The following values are all machine-learning estimates of the named functional's results, rather than calculations or measurements. Some random noise has been added.

The value we adopt for the ML-estimated HSE06 binding energy of the added interstitial of a single Ag interstitial attached to a dopant-vacancy complex of composition SV in α-Ge (remark: all defects neutral) is about 3.13 eV.
Note that the ML-estimated HSE06 association energy (positive if bound) for neutral pair from neutral constituents for the S_i-Cd_Si associate in diamond cubic silicon (Fd-3m, no. 227) is 1.4 eV.
For the association energy (positive means attraction) for neutral defects for the Al–Mn complex (Al_{Ge}–Mn_{Ge}) in zinc-blende SiGe (an ordered alloy), the ML-estimated HSE06 value is -0.10 eV.
System: a B_{i}-C_{Ge} pair in α-germanium; functional: ML-estimated HSE06; binding energy (positive if bound) for neutral pair from neutral constituents: about 2.53 eV.
With ML-estimated HSE06, the neutral-interstitial binding energy for the defect in diamond cubic silicon made by adding an interstitial N atom to the dopant-decorated vacancy Ge3V is 3.8 eV.
ML-estimated HSE06 predicts the capture energy (drop in energy on adding one neutral interstitial to the neutral cluster) for the F_i defect trapped by the vacancy-dopant cluster NV in silicon-I to be 3.1 eV.
ML-estimated HSE06 puts the stepwise interstitial binding energy for an interstitial Cl atom trapped by a complex of one vacancy and one As on adjoining lattice sites in diamond cubic Si (Fd-3m) (remark: all defects neutral) at 3.9 eV.
With the ML-estimated HSE06 functional, the binding energy for neutral pair from neutral constituents (isolated defects minus complex) for a substitutional Al atom adjacent to Cl at an interstitial site in diamond cubic elemental silicon works out to about 1.51 eV.
In ML-estimated HSE06, the total association energy (energy released when the vacancy and all dopants come together, all species neutral) associated with a cluster of one Te and one P substituted next to a vacancy in α-Ge is 3.5 eV.
In the ML-estimated HSE06 description of Mo on Si's site next to Ta on Si's site in diamond cubic Si (Fd-3m), the E_bind (positive = bound) for neutral pair from neutral constituents is 2.8 eV.
Turning to an extra Ag atom between lattice sites held at the As4V complex in Si-I (remark: all defects neutral), the ML-estimated HSE06 binding energy of the added interstitial amounts to 3.6 eV.
Applied to the GeMg3V complex in diamond cubic Si (Fd-3m), ML-estimated HSE06 gives the total binding energy (energy released on assembling the neutral cluster from isolated neutral defects) as 5.9 eV.
